Rough figures, taken from calculations and perturbed at random.

Approximate DFT-r2SCAN predicts the transition level above valence band (+2/+1) for an Al_Mg-V_O pair in magnesia to be about 2.2 eV.
For a C_N-Zr_Al pair in aluminum nitride, the transition level above valence band (0/-1) at the approximate PBE0 level of theory is about 5.67 eV.
The short answer is that the approximate DFT-r2SCAN transition level above valence band (+1/-1) for C on O's site next to interstitial H in HfZrO4 (Pc, an ordered alloy) is about 2.16 eV.
Note on an As_C-As_C pair in cubic diamond (carbon) (remark: As_C–As_C(0) has rearranged away from the named sites; the host may rearrange around As_C–As_C(0); As_C–As_C(0) may not be converged): transition level above valence band (+2/0) with approximate DFT-HSE06 is about 2.60 eV.
Approximate PBE0 predicts the transition level above valence band (+1/0) for an Al_Si-Al_Si pair in alpha-quartz silicon dioxide (P3₂21) to be about 0.93 eV.
The approximate DFT-HSE06 data give the transition level above valence band (-1/-2) for Al on Ge's site next to Ga on Ge's site in diamond-cubic Ge (Fd-3m) (remark: Al_Ge–Ga_Ge(-1) may not be converged) as 0.21 eV.
The entry for a F_O-V_O pair in monoclinic hafnium dioxide records the approximate DFT-HSE06 transition level above valence band (-1/-2) as 5.67 eV.
Entry for Ti on Ga's site next to Zn on Ga's site in beta-Ga2O3 (C2/m): approximate PBE0 transition level above valence band (0/-1) = 4.8 eV.
Turning to a La_Ca-La_Ca pair in calcium fluoride (Fm-3m) (remark: the host may rearrange around La_Ca–La_Ca(-1); the host may rearrange around La_Ca–La_Ca(-2)), the approximate PBE0 transition level above valence band (-1/-2) amounts to about 9.8 eV.
Based on approximate DFT-r2SCAN, the transition level above valence band (+2/0) for a Sn_In-Hᵢ pair in CuAu-type In₀.₅Ga₀.₅As (compositionally ordered alloy) is estimated at 0.19 eV.
The entry for Se on S's site next to Ti on Mo's site in 2H-MoS2 (P63/mmc) records the approximate DFT-HSE06 transition level above valence band (0/-1) as 0.4 eV.
For a Lu_Hf-Liᵢ pair in monoclinic hafnium dioxide, the transition level above valence band (+1/0) at the approximate DFT-HSE06 level of theory is about 0.6 eV.
For the transition level above valence band (+7/+5) of C on O's site next to N on O's site in HfZrO4 (Pc, an ordered alloy) (remark: the host may rearrange around C_O–N_O(+7); C_O–N_O(+7) may not be converged; C_O–N_O(+5) may not be converged; a level of C_O–N_O may be missing), approximate PBE0 yields about 0.48 eV.
This section concerns the point defect C_O in corundum (aluminium oxide), whose transition level above valence band (0/-1) in approximate PBE0 is 4.01 eV.
The value we adopt for the approximate DFT-HSE06 transition level above valence band (+4/+2) of As on N's site next to Be on Ga's site in wurtzite GaN (P63mc) (remark: As_N–Be_Ga(+4) can rearrange into a lower defect; As_N–Be_Ga(+4) has rearranged away from the named sites; As_N–Be_Ga(+4) may not be converged; As_N–Be_Ga can rearrange into a lower defect) is 0.23 eV.
If you need the transition level above valence band (+1/0) for a S_N-V_N pair in gallium(III) nitride, approximate DFT-r2SCAN gives about 2.0 eV.
Applied to a Hf_Al-N_O pair in corundum (aluminium oxide), approximate DFT-HSE06 gives the transition level above valence band (+2/+1) as about 1.62 eV.
